Machine-learning estimates, not calculations

According to estimated hybrid DFT (HSE06), Y on Hf's site next to interstitial Fe in monoclinic HfO2 in P21/c (remark: shallow levels aren't counted) has a (2+/+) level relative to the valence band maximum of 2.1 eV.

At the ML-hybrid DFT (HSE06) level, a Zn–Cu defect pair (Zn_Si–Cu_i) in quartz (SiO2) in P3221 (remark: shallow levels aren't counted) shows a (0/-) level relative to the valence band maximum of 2.52 eV.

According to ML-estimated hybrid DFT (HSE06), a Be–Cu defect pair (Be_C–Cu_i) in cubic diamond (C) has a binding energy Eb for neutral pair from neutral constituents (energy released on pairing) of 5.54 eV.

According to ML-predicted hybrid DFT (HSE06), a Te–H defect pair (Te_Se–H_i) in 2H-WSe2 (remark: shallow levels aren't counted) has a (+/0) level relative to the valence band maximum of 1.36 eV.

At the ML-predicted hybrid DFT (HSE06) level, a Ca–S defect pair (Ca_La–S_O) in rhombohedral perovskite LaAlO3 (remark: shallow levels aren't counted) shows a (3+/+) level's depth below the conduction band minimum of 4 eV.

At the ML-estimated hybrid DFT (HSE06) level, Y on Sn's site next to Zr on Sn's site in alpha-SnO in P4/nmm shows a binding energy Eb for Fermi level at the valence band maximum (energy released on pairing) of 0.02 eV.

According to estimated hybrid DFT (HSE06), a Cl–vacancy defect pair (Cl_N–V_N) in wurtzite GaN has a binding energy Eb for Fermi level at the valence band maximum (energy released on pairing) of -1.43 eV.

At the ML-hybrid DFT (HSE06) level, As on Si's site next to Mo on C's site in 4H-SiC in P63mc shows a binding energy Eb for neutral pair from neutral constituents (energy released on pairing) of 1.29 eV.

According to estimated hybrid DFT (HSE06), a Mg–Mn defect pair (Mg_Al–Mn_i) in corundum (Al2O3) (remark: shallow levels aren't counted) has a (2+/+) level relative to the valence band maximum of 2.2 eV.

According to ML-predicted hybrid DFT (HSE06), Be on Hf's site next to Ga on Hf's site in HfZrO4 in Pc (an ordered alloy) (remark: shallow levels aren't counted) has a (0/-) level relative to the valence band maximum of 1.07 eV.

At the surrogate DFT (r2SCAN) level, diffusion of interstitial Au in zinc-blende GaP (singly positive) shows a migration barrier of 0.53 eV.

According to ML-estimated hybrid DFT (HSE06), a B–Sr defect pair (B_Ga–Sr_Ga) in zinc-blende GaSb has a binding energy Eb for (B_Ga–Sr_Ga)′ from B_Ga^× + Sr_Ga′ (energy released on pairing) of 0.29 eV.